Provenance: each value below was estimated by a machine-learned model emulating the named method, and none was calculated or measured. Some random noise has been added.

In estimated HSE, the binding energy Eb (positive if bound) for neutral pair from neutral constituents associated with Si-site Ru adjacent to Si-site Sc in zinc blende SiGe (chemically ordered alloy) is about 0.4 eV.
For the dopant segregation energy (positive if the dopant prefers the semiconductor interior to every interface site) of phosphorus occupying one Si site located at the Si(111)/Pd boundary (remark: an idealized interface), estimated r²SCAN yields -1.21 eV.
Method: estimated HSE; property: E_bind for neutral pair from neutral constituents (> 0 is attractive); structure: a vacancy of O next to La on Mg's site in MgO (Fm-3m); value: 0.6 eV.
The segregation energy per atom (most stable interface position minus a position inside the semiconductor) that estimated r²SCAN assigns to the palladium interstitial at the TiSi2 (C54)/Ge(110) interface (remark: an idealized interface) is -1.95 eV.
Here the pair binding energy for MoS2 monolayer with calcium at a site normally held by Mo sitting right next to substitutional bismuth on the S site (remark: all defects neutral) is given by estimated HSE as about 0.84 eV.
Here the segregation energy (negative when the best interface site is more stable than a site inside the semiconductor) for the tin-on-Si substitution at the buried interface of Ti2AlN-covered Si(100) (remark: an idealized interface) is given by estimated r²SCAN as -0.4 eV.
